Output of a DFT surrogate.

[ML-r2SCAN+rVV10] Y2In2Te6S5 [Pba2]: hole mass = 0.66 m_e